According to ML-r2SCAN, a neutral Cu vacancy in Cu2HgSnTeS3 [Cm] (Cu-rich) has a formation energy of 0.45 eV. According to ML-r²SCAN with HSE06's shift, glassy Ga31Sb14Te19Se36 (remark: a learned potential made the glass; this method failed a lab check) has an estimated Tauc gap of 1.17 eV.